Estimated by a model fitted to DFT

* 4H-SiC, O_Si substitutional defect with F at a site normally held by C as its nearest neighbour: ML-HSE06 binding energy (positive if they attract) (Fermi level at mid-gap) 3.15 eV
* monoclinic HfO2, complex of substitutional P on the O sublattice and the O vacancy: surrogate HSE06 charge-neutral pair binding energy 2.7 eV